ML estimates for possibly hypothetical materials

[ML-DFT (r2SCAN)] barium lutetium ruthenium selenide Ba2LuRuSe6 in No. 14: vibrational free energy at 600 K = -210 meV/atom
[ML-DFT (r2SCAN)] lanthanum vanadium selenide LaVSe3 in No. 62: vibrational free energy at 600 K = -179 meV/atom